## LaRhSi (space group Pnma)
ML-r²SCAN results
interband ε2 (3 eV): 14.9